Surrogate-model predictions

1. 4H-SiC (P63mc), Fe on C's site next to S on C's site: ML-estimated hybrid DFT (HSE06) (remark: shallow levels aren't counted) transition level below conduction band (+1/0) 0.95 eV